# Predictions of a model fitted to DFT

CuPd(110) on N-ended Ta2N(11−21) (ε-Fe2N structure) | ML-r²SCAN+rVV10 (remark: this method failed a lab check) | interfacial work of separation: 2.7 J/m²
Mo(110) deposited on IrSi(010) (MnP type) | ML-r²SCAN+rVV10 (remark: this method failed a lab check) | interfacial work of separation: 4.8 J/m²
Fe(110) deposited on NiGe(011) (MnP type) | ML-r²SCAN+rVV10 (remark: this method failed a lab check) | interfacial work of separation: 3.2 J/m²
Ca(111) deposited on Sr-terminated SrHfO3(010) (orthorhombic perovskite type) | ML-r²SCAN+rVV10 (remark: this method failed a lab check) | interfacial work of separation: 1.0 J/m²
Tl(0001) deposited on NaTaO3(120) (orthorhombic perovskite type) | ML-r²SCAN+rVV10 (remark: this method failed a lab check) | interfacial work of separation: 0.3 J/m²
Cu(111) deposited on La2SiO5(100) (X1 oxyorthosilicate type) | ML-r²SCAN+rVV10 (remark: this method failed a lab check) | interfacial work of separation: 0.9 J/m²
Ta(110) deposited on MgSiN2(100) (β-NaFeO2 type) | ML-r²SCAN+rVV10 (remark: this method failed a lab check) | interfacial work of separation: 2.9 J/m²
Sn(100) deposited on ZnWO4(010) (wolframite type) | ML-r²SCAN+rVV10 (remark: this method failed a lab check) | interfacial work of separation: 0.4 J/m²
Ag(111) deposited on Sc-terminated ScB2(11−21) (aluminium diboride type) | ML-r²SCAN+rVV10 (remark: this method failed a lab check) | interfacial work of separation: 1.9 J/m²
Ni(001) deposited on TiAl-terminated Ti3AlN(001) (antiperovskite type) | ML-r²SCAN+rVV10 (remark: this method failed a lab check) | interfacial work of separation: 4.4 J/m²
Au(001) on C-ended W2C(110) (ζ-Fe2N structure) | ML-r²SCAN+rVV10 (remark: this method failed a lab check) | interfacial work of separation: 2.4 J/m²
Rh(001) on B-ended AlB2(0001) (aluminium diboride structure) | ML-r²SCAN+rVV10 (remark: this method failed a lab check) | interfacial work of separation: 5.1 J/m²
Au(111) deposited on NiGe(011) (MnP type) | ML-r²SCAN+rVV10 (remark: this method failed a lab check) | interfacial work of separation: 2.0 J/m²
Ag(001) deposited on Nb2O5(111) (B-type pentoxide type) | ML-r²SCAN+rVV10 (remark: this method failed a lab check) | interfacial work of separation: 0.7 J/m²
Re(0001) deposited on W2B(101) (CuAl2 type) | ML-r²SCAN+rVV10 (remark: this method failed a lab check) | interfacial work of separation: 5.5 J/m²
Pt(001) deposited on PbF2(111) (fluorite type) | ML-r²SCAN+rVV10 (remark: this method failed a lab check) | interfacial work of separation: 0.8 J/m²